| Crystal | Space group | Case | Method | Remark | Result |
|---|---|---|---|---|---|
| amorphous Ge38Se39Te23 | - | - | ML-r2SCAN+rVV10 | a learned potential made the glass | Young's modulus E 21 GPa |
| rhombohedral Ni9Ti2Zr(0001) surface | R-3m, rhombohedral | - | ML-RPBE | - | E_ad of H using RPBE -0.7 eV |
| orthorhombic Cd3Ta2S8 | Pbam, orthorhombic | Cd-site vacancy, at the chemical potential limit most favorable to the defect | ML-r2SCAN with HSE06 band edges | further charges may be stable | midgap formation energy 1.2 eV |
| tetragonal VNa3Se4(100) surface | P-42_1c, tetragonal | - | ML-r2SCAN+rVV10 | - | ionization potential (IP) 5.3 eV |